A fitted model's guesses for known or invented materials

formula; space group; method; remark; estimated smallest direct band-gap energy Eg,dir [eV]
ordered AlAs0.8P0.2; R3m; ML-r²SCAN+rVV10; -; 2.0
SrZrP2S8; P4_2/mbc; ML-r²SCAN+rVV10; -; 1.9
Mg2ZrCo2B2O10; Pmn2_1; ML-hybrid DFT (HSE06); -; 3.2
Ba2As3; P2_1/c; ML-hybrid DFT (HSE06); -; 1.3
LaSr2VO6; P2_1/c; ML-DFT-PBEsol; -; 1.7
Be2PN3; Cmc2_1; ML-GW (G0W0@r²SCAN); -; 7.7
K2Ni9Ag4F24; C2/m; ML-r²SCAN+U; -; 2.8
Pr2Cu2Te2As2S9N2; P-1; ML-hybrid DFT (HSE06); 4f levels left out; 2.0
Sr2PtHfO6; P2_1/c; ML-hybrid DFT (HSE06); -; 3.5
CsClF6; R-3; ML-HSE06+D3; -; 4.9
FrNa(BH4)2; R-3m; ML-hybrid DFT (HSE06); -; 7.0
Ag2CuPSe4; Cmc2_1; ML-r²SCANh; -; 1.3
CaMg2S3; P-3m1; ML-hybrid DFT (HSE06); -; 4.4
Cu2SnTi3(PO4)6; P1; ML-hybrid DFT (HSE06); -; 1.3
Nb8O3(AsO4)(As2O7)7; P1; ML-DFT (r2SCAN); -; 0.4
hydrogen bromide; C2/c; ML-hybrid DFT (HSE06); -; 6.1
barium aluminum tantalate; Fm-3m; ML-hybrid DFT (HSE06); -; 5.1
Fr2TlSi3Cl18; R-3m; ML-DFT (r2SCAN); -; 0.5
MoICl3; C2/m; ML-hybrid DFT (HSE06); -; 1.0
Zr2NiRuBi2; I-42d; ML-DFT (r2SCAN); -; 0.8
LiSr2US5; Cmc2_1; ML-hybrid DFT (HSE06); -; 2.1
Na6Li2Ce3TiS12; C2/m; ML-r²SCAN+rVV10; -; 1.3
PdRe2O8; P-3; ML-hybrid DFT (HSE06); -; 3.5
Cd3SiP2S2; P-4m2; ML-hybrid DFT (HSE06); -; 2.0
Ba6Al3Ga3N10; P2_13; ML-SCAN; -; 2.4
Ba2AgAs2; P1; ML-r²SCAN+rVV10; -; 0.5
Dy2Se2O3; P2_1; ML-r²SCAN+rVV10; 4f levels left out; 1.1
zinc fluoride; Fm-3m; ML-r²SCAN+rVV10; -; 5.0
SrYAuSe3; Cmcm; ML-hybrid DFT (HSE06); -; 2.0
HgBiRh4Cl9O11; P2/c; ML-hybrid DFT (HSE06); -; 1.9
KIrCdTe2; R3; ML-DFT (r2SCAN); -; 1.2
Zn4S5F3; P1; ML-hybrid DFT (HSE06); -; 2.3